| Crystal | Symmetry | Theory | Total IR intensity [km/mol] |
|---|---|---|---|
| VCrInF₆ | #149 | ML-r2SCAN+U and HSE06 | 2533 |